Surrogate-model predictions for real and hypothetical materials

## tetragonal Ca₂ScSn₄Rh [P4/mmm]
ML-r²SCAN results
D(E_F): 0.512 per eV per atom